Learned estimates of DFT results for real and hypothetical materials (not first-principles results)

PbZr0.5Hf0.5O3/SrSnO3 heterojunction, (001) orientation, at the in-plane lattice constant of GdScO3
functional: an ML model of a dielectric-dependent hybrid with spin–orbit coupling
remark: this method failed a lab check
electron barrier from the first layer into the second: -0.19 eV

triclinic Cu16Ge15Sb31TeY [P1]
functional: ML-HSEsol
predicted band gap: 0.04 eV